Estimates for ideal, clean interfaces

## cubic SrTl (110)/orthorhombic Fe3Al2Si4 (010) stack
ML-predicted r2SCAN+rVV10 results
work of separation (WoS): 1.98 J m⁻²

## monoclinic TaSe3 (10-2)/tetragonal TaAs (001) stack
ML-predicted r2SCAN+rVV10 results
work of separation (WoS): 2.44 J m⁻²

## NaCl-type HoS (100)/cubic LiCl (100) stack
ML-predicted r2SCAN+rVV10 results
remark: this method failed a lab check: work of separation
work of separation (WoS): 0.51 J m⁻²

## tetragonal BaNb4O6 (001)/cubic BP (100) stack
ML-predicted r2SCAN+rVV10 results
remark: this method failed a lab check: work of separation
work of separation (WoS): 1.7 J m⁻²

## Fm-3m PbS(111) on P63mc CdSe(0001)A
ML-predicted r2SCAN+rVV10 results
work of separation (WoS): 0.52 J m⁻²

## C15 YRh2 (100)/defect chalcopyrite ZnAl2Se4 (100) stack
ML-predicted r2SCAN+rVV10 results
remark: this method failed a lab check: work of separation
work of separation (WoS): 2.07 J m⁻²

## orthorhombic CrB (021)/tetragonal HfH2 (101) stack
ML-predicted r2SCAN+rVV10 results
work of separation (WoS): 3.97 J m⁻²

## hexagonal Nb4AlC3 (0001)/orthorhombic BiInO3 (100) stack
ML-predicted r2SCAN+rVV10 results
remark: this method failed a lab check: work of separation
work of separation (WoS): 3.3 J m⁻²

## VSi2 (11−21) (C40 structure) with a Ti (0001) overlayer
ML-predicted r2SCAN+rVV10 results
remark: this method has passed no lab check, and failed one on pairs that react
interfacial cleavage energy: 4.54 J m⁻²

## tetragonal Nb5Ge3 (110)/tetragonal Ta5Si3 (110) stack
ML-predicted r2SCAN+rVV10 results
work of separation (WoS): 5.84 J m⁻²

## orthorhombic SrSn (001)/tetragonal CuAl2 (101) stack
ML-predicted r2SCAN+rVV10 results
work of separation (WoS): 1.41 J m⁻²

## cubic LiCl (100)/cubic RbBr (100) stack
ML-predicted r2SCAN+rVV10 results
work of separation (WoS): 0.26 J m⁻²

## tetragonal Ta2Se (001)/cubic CdTe (100) stack
ML-predicted r2SCAN+rVV10 results
remark: this method failed a lab check: work of separation
work of separation (WoS): 0.36 J m⁻²

## Fm-3m TbAs(100) on Pm-3m BaZrO3(110)
ML-predicted r2SCAN+rVV10 results
remark: this method failed a lab check: work of separation
work of separation (WoS): 0.86 J m⁻²

## tetragonal Ba3SiO5 (001)/rhombohedral BaNiF6 (10-10) stack
ML-predicted r2SCAN+rVV10 results
work of separation (WoS): 1.13 J m⁻²

## α-Ti3SiC2 (0001)/α-Ti3AlC2 (0001) stack
ML-predicted r2SCAN+rVV10 results
work of separation (WoS): 5.87 J m⁻²

## SrHfO3 (001) (orthorhombic perovskite structure) with a Zn (0001) overlayer
ML-predicted r2SCAN+rVV10 results
remark: this method failed a lab check: a work of adhesion's change between two substrates
interfacial cleavage energy: 0.83 J m⁻²

## Fm-3m Au(111) on Fddd InOF(100)
ML-predicted r2SCAN+rVV10 results
remark: this method failed a lab check: work of separation
work of separation (WoS): 0.86 J m⁻²

## P63/mmc TiSe(10-10) on I4/mcm Ta5Si3(110)
ML-predicted r2SCAN+rVV10 results
work of separation (WoS): 2.51 J m⁻²

## P2/c ZnWO4(010) on Pn-3m SiC2N4(100)
ML-predicted r2SCAN+rVV10 results
work of separation (WoS): 0.8 J m⁻²

## cubic ThN (100)/rhombohedral ZnPtF6 (01-12) stack
ML-predicted r2SCAN+rVV10 results
remark: this method failed a lab check: work of separation
work of separation (WoS): 5.52 J m⁻²

## L12 ScRh3 (111)/hexagonal WC (10-10) stack
ML-predicted r2SCAN+rVV10 results
work of separation (WoS): 4.8 J m⁻²

## B2 YAg (100)/C15 LuIr2 (110) stack
ML-predicted r2SCAN+rVV10 results
work of separation (WoS): 4.46 J m⁻²

## α-Ta (110)/tetragonal Ni2B (110) stack
ML-predicted r2SCAN+rVV10 results
work of separation (WoS): 5 J m⁻²